Learned estimates of DFT results for materials that may not exist

At the ML-r²SCAN+rVV10 level, the Ba–La antisite pair in BaLa$_{2}$S$_{4}$ in Pnma (charge: 0) shows a close anti-site pair energy of 1.17 eV. According to ML-r²SCAN, Ge and Ru on each other's sites in GeRu7O16 in Pm-3m (charge: 0) has a close anti-site pair energy of 0.17 eV. According to ML-r²SCAN, the Sn–Ti antisite pair in Ti$_{3}$SnN in Cmcm (charge: 0) has a close anti-site pair energy of 4.09 eV. According to ML-r²SCAN, Ru and W on each other's sites in WRuP in Pnma (charge: 0) has a close anti-site pair energy of 0.90 eV. According to ML-r²SCAN, Bi and Ir on each other's sites in BiIrSe in P213 (charge: 0) has a close anti-site pair energy of 4.33 eV. According to ML-r²SCAN, the Mo–Al antisite pair in MoFeAl in I4mm (charge: 0) has a close anti-site pair energy of 1.00 eV. According to ML-r²SCAN+rVV10, the Li–F antisite pair in Rb$_{2}$Li$_{3}$F$_{5}$ in Ibam (charge: 0) has a close anti-site pair energy of 4.09 eV. According to ML-r²SCAN+U, Yb and C on each other's sites in YbCO3 in C2/c (charge: 0) has a close anti-site pair energy of 4.45 eV. According to ML-r²SCAN, the Ge–Rh antisite pair in ScRhGe$_{2}$ in Immm (charge: 0) has a close anti-site pair energy of 1.77 eV. At the ML-r²SCAN level, the In–Ta antisite pair in SrTaIn$_{4}$ in Pmma (charge: 0) shows a close anti-site pair energy of 1.75 eV. At the ML-r²SCAN level, the Ga–Pd antisite pair in Y$_{3}$Mg$_{3}$PdGa$_{2}$ in P$\bar{6}$2m (charge: 0) shows a close anti-site pair energy of 0.51 eV. At the ML-r²SCAN level, the Ni–Al antisite pair in Ni$_{3}$Be$_{4}$Al in P4/mmm (charge: 0) shows a close anti-site pair energy of 1.08 eV.